melt-quenched amorphous Ge24La76 | ML-r²SCAN+rVV10 (remark: a learned potential made the glass) | mass density 6.20 g/cm³
Mg5O4Te in Immm, Te and O on each other's sites, charge: 0 | ML-r²SCAN | energy cost of swapping two nearby atoms 6.20 eV
triclinic CaS2O3·6H2O in P-1, (1-12)-oriented surface, from the bulk band edges | ML-HSE06 | ionization potential (IP) 6.73 eV
Sr2Hf6N9 in P-31m | ML-r²SCAN | rigidity modulus 111 GPa